Estimated by a model fitted to DFT

surrogate r2SCAN+rVV10 gives TiSi(110) on a CuAu(001) substrate an interface separation energy of 3.42 J/m^2.

surrogate r2SCAN+rVV10 predicts that Cs2ZrCl6(110) on a Ba3W2O9(01-12) substrate has an interface separation energy of 0.25 J/m^2.

surrogate r2SCAN+rVV10 predicts that Pd(110) on a NbPd3(001) substrate has an interface separation energy of 4.75 J/m^2.

surrogate r2SCAN+rVV10 gives CaSO4(100) on an AgInSe2(101) substrate an interface separation energy of 0.27 J/m^2.

surrogate r2SCAN+rVV10 predicts that Rh(100) on a GaSb(100) substrate (remark: this method failed a lab check: work of separation) has an interface separation energy of 3.28 J/m^2.

surrogate r2SCAN+rVV10 predicts that PrHg(110) on a NbB(001) substrate has an interface separation energy of 2.62 J/m^2.

surrogate r2SCAN+rVV10 predicts that BaCu2Se2(001) on a Li2Te(111) substrate has an interface separation energy of 0.53 J/m^2.

surrogate r2SCAN+rVV10 gives Ta2C(0001) on a V(100) substrate an interface separation energy of 4.76 J/m^2.

surrogate r2SCAN+rVV10 gives Pm-3m YPt3(100) on Fddd TiSi2(001) an interface separation energy of 4.64 J/m^2.

surrogate r2SCAN+rVV10 gives NbIr3(110) on a TaSi2(10-10) substrate an interface separation energy of 5.77 J/m^2.

surrogate r2SCAN+rVV10 gives P21/c MoO2(010) on Fm-3m Pt(110) an interface separation energy of 1.7 J/m^2.

surrogate r2SCAN+rVV10 predicts that Cs2TeCl6(110) on a ZnGeP2(110) substrate has an interface separation energy of 0.37 J/m^2.